Machine-learning estimates, not calculations

According to surrogate HSE06, an extra Be atom between lattice sites immediately neighbouring Sn on the Ge sublattice in diamond-cubic Ge [Fd-3m] (remark: shallow levels aren't counted) has a thermodynamic +2/0 level above the valence band of 0.33 eV.
According to ML-predicted HSE06, the P_In-P_In pair in crystalline InGaZnO4, with Ga and Zn ordered in rows has a neutral binding energy of 0.82 eV.
At the ML-predicted HSE06 level, the nearest-neighbour pair of the O monovacancy and Mo at a site normally held by In in bixbyite In2O3 [Ia-3] shows a binding energy (positive if they attract) (Mo_In(+2) + v_O(+2) → Mo_In–v_O(+4)) of -1.27 eV.
According to ML-predicted r2SCAN, migration of interstitial La in YOF [R-3m] (rhombohedral, charge +3) has a migration energy of 2.38 eV.